I-42d AgInS2(110) on P4mm NiTiO3(100)
functional: ML-r²SCAN+rVV10 with HSE06 band edges
conduction-band edge of AgInS2 above that of NiTiO3: -0.7 eV

zinc selenide (100) grown on germanium monosulfide (001)
functional: ML-r²SCAN+rVV10 with HSE06 band edges
conduction-band edge of ZnSe above that of GeS: 0.3 eV